ML estimates:

[ML-r2SCAN with HSE06 band edges] RhGa on Si(001), with segregated N (remark: this method failed a lab check): Schottky barrier Φn = 0.67 eV
[ML-r2SCAN with HSE06 band edges] Si (110) contacted by Sc5Si3, with interfacial Bi (remark: this method failed a lab check): Schottky barrier Φn = 0.23 eV